Estimates from a network trained on simulations for possibly hypothetical materials (not first-principles results)

At the ML-r2SCAN level, ordered CaTi<sub>0.5</sub>Zr<sub>0.5</sub>O<sub>3</sub> (P2<sub>1</sub>/c) shows a hole polaron effective mass of 6 m0. At the ML-r2SCAN shifted to the HSE06 gap level, Sr<sub>4</sub>Pr<sub>3</sub>Ge<sub>2</sub>BiO<sub>14</sub> (P-42<sub>1</sub>m) (remark: 4f levels left out) shows an estimated absorption onset energy minus bandgap of 0.26 eV. According to ML-r2SCAN+rVV10, BiCaTlCl<sub>6</sub> (P312) has an effective mass of electrons along the crystallographic c axis of 0.9 m0. At the ML-r2SCAN+rVV10 level, Te<sub>4</sub>S<sub>2</sub>O<sub>6</sub> (P-1) shows a magnetic moment of 0.00 μB per atom.